{"compound": "intermetallic Cr₂AuPt₉", "space_group": "P4/mmm, #123", "method": "ML-r2SCAN meta-GGA", "Poisson ratio": 0.353}
{"compound": "Mn₂HfSiC", "space_group": "P1, #1", "method": "ML-r2SCAN meta-GGA", "hydrostatic bulk modulus [GPa]": 154}